compound & space group & system & method & remark & result \\
\hline
Zn(IO$_3$)$_2$·H$_2$O & P2$_1$/c & - & ML-HSE06 hybrid DFT & - & predicted band gap 5.12 eV \\
Fddd Sc$_2$S$_3$ (001) on top of I$\bar{4}$2d AgGaTe$_2$ (101) & - & - & ML-r²SCAN+rVV10 with HSE06 band edges & - & valence offset (film less substrate) -0.96 eV \\
Sc$_6$Ge & C2/c & Ge–Sc antisite pair, charge: 0 & ML-r2SCAN meta-GGA & - & energy to exchange two nearby atoms 2.11 eV \\
NaSrRhSeF5 & P-1 & Ag on Na's site & ML-HSE06 hybrid DFT & further charges may be stable & transition level above valence band (+1/0) 0.50 eV \\
CaS$_2$O$_6$F$_2$ & P$\bar{3}$ & - & ML-r2SCAN meta-GGA & - & electronic permittivity by r2SCAN 2.11 \\
C$_{15}$H$_{18}$BrNO$_4$S & P2$_1$ & - & ML-r2SCAN meta-GGA & - & hole mass 12.4 m_e \\
PdPtZnIn & F$\bar{4}$3m & - & ML-r2SCAN meta-GGA & - & bulk modulus 159 GPa \\
amorphous Al67Zr15Si10Hf8 oxide & - & - & ML-r²SCAN+rVV10 & a learned potential made the glass & formation energy -3.31 eV/atom \\
CoMoSe$_4$ & P3m1 & - & ML-r²SCAN+rVV10 & - & predicted band gap 0.00 eV \\
Rb$_3$ScS$_3$ & C2/m & - & ML-r²SCAN+rVV10 & - & hole mass 6.9 m_e \\
Ag$_2$AlCrO$_4$ & P$\bar{3}$m1 & - & ML-r²SCAN+U & - & energy of formation -1.96 eV/atom \\
In(CN2)F & Cmcm & (100) surface, from the bulk band edges & ML-r2SCAN meta-GGA & - & ionization energy 6.61 eV \\
X1-Y$_2$SiO$_5$ & - & Ru$_{Si}$ & ML-HSE06 hybrid DFT & further charges may be stable & transition level above valence band (0/-1) 3.71 eV \\
HgPd$_3$Te$_4$ & P$\bar{3}$m1 & migration of the Pd interstitial, path: the easiest & ML-r²SCAN on a learned potential's paths & - & migration barrier 0.60 eV \\
CeCo₉Ge₄ & I4/mcm & - & ML-r²SCAN, quasi-harmonic to first order & - & mean linear thermal expansion at 300 K by r2SCAN 12.1 10⁻⁶/K \\
Co2BiF5 & Imm2 & (100) surface, from the bulk band edges & ML-HSE06 hybrid DFT & - & ionization energy 6.14 eV \\
MnZrI$_6$ & R$\bar{3}$m & - & ML-r²SCAN+rVV10 & - & mean electron mass 1.49 m_e \\
monolayer SnS2 on 1T-TaS2 & - & - & ML-r²SCAN+rVV10 with HSE06 band edges & this method failed a lab check & electron barrier 0.36 eV \\
MgMn$_5$Se$_6$(20$\bar{1}$) surface & C2/m & - & ML-r²SCAN+rVV10 & - & ionization energy 4.99 eV \\
MnIn$_2$GaO$_6$ & P$\bar{6}$m2 & - & ML-PBEsol+U & - & static permittivity 16.0 \\
a-Sb–Te–Se–S (14 at.% Sb, 17 at.% Te, 36 at.% Se and 33 at.% S) & - & - & an ML model of a learned potential & - & density 4.29 g/cm³ \\
La$_2$Zn$_2$InP$_3$Pd$_9$ & P$\bar{4}$2m & - & ML-r2SCAN meta-GGA & - & bulk modulus 134 GPa \\
MnSi(BO3)2 & R-3 & (0001) surface & ML-r2SCAN meta-GGA & - & surface energy 1.06 J/m2 \\
R-3m KDyS2(10-11) on I-42d CuBSe2(101), fit 2 & - & - & ML-r²SCAN+rVV10 with HSE06 band edges & 4f levels left out & valence offset (film less substrate) -1.31 eV \\
Cs$_2$Se$_2$S & Pmc2$_1$ & Sn$_{S}$, in the growth that favours it most & ML-r²SCAN with HSE06 band edges & further charges may be stable & formation energy with Fermi level in mid gap 1.56 eV \\
Cs$_2$PoO$_3$ & P321 & neutral V$_{O}$, O-rich & ML-r²SCAN+U & - & defect formation energy 2.65 eV \\
a-Sn$_{0.8}$Ta$_{0.2}$O$_{2.1}$/Ge interface & - & - & ML-r²SCAN with hybrid band edges & a learned potential made the glass; this method failed a lab check & electron barrier -0.07 eV \\
LiAl$_4$Ga$_3$Ag & P6/mmm & Li–Ag antisite pair, charge: 0 & ML-r2SCAN meta-GGA & - & energy to exchange two nearby atoms 0.06 eV \\
ErIr₂SiC(112) surface & Cmcm & - & ML-r2SCAN meta-GGA & - & work function 4.38 eV \\
TaN (100)–ML MoSSe (S side down) interface & - & - & ML-r²SCAN+rVV10 & - & unrelaxed work of separation 1.75 J/m² \\
Li$_3$Hg$_3$Sn(130) surface & Cmmm & - & ML-r2SCAN meta-GGA & - & surface energy 0.47 J/m2 \\
C & P6$_3$/mmc & single rhodium impurity atom & ML-r²SCAN+rVV10 & - & heat of solution from its element 5.53 eV \\